monoclinic MgH₉C₁₀N₄Cl₃ (space group C2/m) / ML-HSE06 / estimated least direct gap: 3.72 eV
tetragonal ZnMnF₄ (space group I4₁md) / ML-r2SCAN+U+rVV10 / estimated least direct gap: 3.23 eV
monoclinic SrLa₂Si₃O₁₀ (space group P2₁/m) / ML-r²SCAN / estimated least direct gap: 5.52 eV
tetragonal Ag₂MgSiS₄ (space group I4̄2m) / ML-HSE06 / estimated least direct gap: 2.80 eV